Approximate values from a learned model for possibly hypothetical materials (not calculations).

| crystal | space group | method | remark | ω_max(Γ) [cm-1] |
|---|---|---|---|---|
| BaMgBiBr | C222, orthorhombic | ML-r²SCAN+rVV10 | without LO-TO splitting | 242 |